Surrogate-model predictions for possibly hypothetical materials (not calculations).

Compound; Space group; Functional; Plasmonic quality factor −ε_1/ε_2 at 633 nm
LaTiAgZn; F-43m, No. 216; ML-r²SCAN; 0.22
Au2ZnRu; Cm, No. 8; ML-r²SCAN; 0.20
Dy2Pd6Pt9Se24S2; C2/m; ML-r²SCAN; 0.00
TiCu4Zn; P4/mmm, No. 123; ML-r²SCAN; 0.35
BaAg2CuGa; Cmc2_1, No. 36; ML-r²SCAN; 0.65
Zr10RhSnSb4; I422, No. 97; ML-r²SCAN; 0.12
LaMg4In10Pd13Pt; Amm2, No. 38; ML-r²SCAN; 0.70
Sn2MoSe2; P6_3/mmc, No. 194; ML-r²SCAN; 0.17
LaMgGa2; P63/mmc; ML-r²SCAN; 0.08
Ac3Al2In9; Immm, No. 71; ML-r²SCAN; 0.31
Ni2W6Ga; P4_2/mnm, No. 136; ML-r²SCAN; 0.01
Sr4MgAg3Ge4Ir4; Amm2, No. 38; ML-r²SCAN; 0.16